CdSnSbP (Cc), temperature: 300; ML-r²SCAN; directionally averaged lattice thermal conductivity κ<sub>l</sub> at 300 K for a monoisotopic composition (Peierls–Boltzmann equation, r2SCAN): 6.8 W/(m·K)
81.5HfO<sub>2</sub>·8.7Al<sub>2</sub>O<sub>3</sub>·9.8TiO<sub>2</sub> glass; ML-r²SCAN (remark: a learned potential made the glass); static relative permittivity ε<sub>r</sub>: 18.3
Y<sub>8</sub>Sn<sub>3</sub>GeTe<sub>4</sub> (R-3m); ML-r2SCAN+rVV10; bulk modulus B<sub>0</sub>: 61 GPa
NiSi<sub>2</sub>(110)/TiO<sub>2</sub>(110) (P4<sub>2</sub>/mnm) interface, lattice match 2; ML-r2SCAN+rVV10 (remark: this method failed a lab check); work of separation: 0.88 J/m2
Fe<sub>76</sub>W<sub>8</sub>B<sub>16</sub> glass; ML-r²SCAN (remark: a learned potential made the glass); formation energy per atom: 0.11 eV per atom
MoAlGe (P3<sub>2</sub>12); ML-r²SCAN; room-temperature resistivity: 61 μΩ cm
CaCu<sub>2</sub>SiTe<sub>2</sub>Se<sub>3</sub>S<sub>2</sub> (P2<sub>1</sub>); ML-r²SCAN; CBM effective mass: 0.65 m_0
ZrSi<sub>2</sub>(010)/B(11-20) interface; ML-r2SCAN+rVV10 (remark: this method failed a lab check); work of separation: 3.34 J/m2
W<sub>11</sub>As<sub>11</sub>Sb<sub>27</sub>Te<sub>51</sub> glass; ML-r2SCAN+rVV10 (remark: a learned potential made the glass); Young's modulus (Y): 24.6 GPa
Y<sub>5</sub>Si<sub>3</sub>/SiGe(100) stack; ML-r2SCAN with HSE06 band edges (remark: this method failed a lab check); n-SBH: 0.33 eV
I41md TaP(001) on Fm-3m Pt(100); ML-r2SCAN+rVV10 (remark: this method failed a lab check); work of separation: 6.24 J/m2
Na<sub>2</sub>ZnMnO<sub>4</sub> (P2/m), (111)-oriented surface; ML-r²SCAN; ionization energy: 4.49 eV